Machine-learning estimates, not calculations

germanium, 1NN complex of P substituting for Ge with the N_Ge substitutional defect / ML-predicted HSE06 / complex binding energy with E_F at the valence band's top 0.42 eV
monoclinic HfO2 [P21/c], Mo_Hf-W_Hf pair / ML-HSE06 (remark: shallow levels aren't counted) / ε(-1/-2) above the valence band maximum 5 eV
α-quartz SiO2, interstitial H, q = +1 / ML-estimated r2SCAN / rate-limiting migration barrier 0.49 eV
Hf0.5Zr0.5O2 in hafnia's polar orthorhombic form, with Hf and Zr in alternate (001) planes, Mn on interstitial sites, q = 0 / ML-estimated r2SCAN / migration barrier 1.86 eV
β-Si3N4, I at a N site paired with Na in place of one Si atom / ML-HSE06 (remark: shallow levels aren't counted) / +2/+1 thermodynamic level below the CBM 5.43 eV
ZnSe [F-43m], migration of interstitial palladium, zinc-blende, charge +1 / ML-predicted r2SCAN / migration barrier 0.24 eV
α-Al2O3, 1NN complex of an empty O lattice site with Ni at an interstitial site / estimated HSE06 / energy released by the reaction v_O(+2) + Ni_i(+2) → v_O–Ni_i(+4) -1.25 eV
Ga2O3, interstitially diffusing Pd in the +4 charge state, β-phase / estimated r2SCAN / migration barrier 1.47 eV
crystalline InGaZnO4, with Ga and Zn ordered in rows, first-neighbour pair formed by the Mg-on-Ga substitution and the Ti-on-Zn substitution / ML-predicted HSE06 / complex binding energy with E_F at the conduction band's bottom 0.77 eV
GaP, +2 state of the N interstitial, zinc-blende / surrogate r2SCAN / energy barrier for diffusion (excluding formation) 1.51 eV
SnO, S_O bound to a nearest-neighbour O vacancy in the +2 charge state, tetragonal / ML-predicted r2SCAN / kinetic barrier to long-range diffusion 1.44 eV
4H-SiC, hafnium replacing a silicon atom next to a potassium interstitial / ML-estimated HSE06 / energy gain upon Hf_Si(0) + K_i(+1) → Hf_Si–K_i(+1) 0.26 eV